Machine-learning estimates, not calculations

crystal; space group; case; theory; remark; (-1/-2) defect level above the top of the valence band [eV]
monoclinic HfO2; P21/c, #14; Te-Fe pair (Te_{O}–Fe_{i}); surrogate HSE06 hybrid DFT; shallow levels aren't counted; 5.3